Rough figures, taken from calculations and perturbed at random

ordered Hf₀.₅Zr₀.₅O₂ (Pc), La–Ta defect pair (LaHf–TaHf), ordered arrangement of the alloy atoms / approximate HSE06 hybrid DFT (remark: some electrons of La_Hf–Ta_Hf(-3) may be the host's own) / (2−/3−) defect level above the top of the valence band 4.49 eV
α-quartz SiO₂ (P3₂21), Hf–vacancy defect pair (HfSi–VSi) / approximate HSE06 hybrid DFT (remark: Hf_Si–v_Si(-4) can rearrange into a lower defect; Hf_Si–v_Si(-4) has rearranged away from the named sites; Hf_Si–v_Si(-4) may not be converged; Hf_Si–v_Si can rearrange into a lower defect; v_Si(-4) may not be converged) / E_bind (Fermi energy at the conduction band edge, energy released on pairing) 1.73 eV
HfSiO4 (I41/amd), Ti on Hf's site next to a vacancy of Hf / approximate HSE06 hybrid DFT (remark: the host may rearrange around Ti_Hf–v_Hf(+2); the host may rearrange around v_Hf(+2)) / E_bind (Fermi energy at the valence band edge, energy released on pairing) 0.34 eV
α-Al₂O₃ (R-3c), C–Hf defect pair (CAl–HfAl) / approximate HSE06 hybrid DFT / E_bind (C_Al¹⁺ + Hf_Al¹⁺ ⇌ (C_Al-Hf_Al)²⁺, energy released on pairing) 0.48 eV